The (001) surface of Sr2Mn(PO4)(P2O7) (P21/c) (from the bulk band edges) was studied in ML-HSE06, where its valence band maximum below the vacuum level equals 8.57 eV.

Within ML-HSE06, the (10-11) Sc6TeO12 surface (R-3) (from the bulk band edges) is found to have a valence band maximum below the vacuum level of 7.84 eV.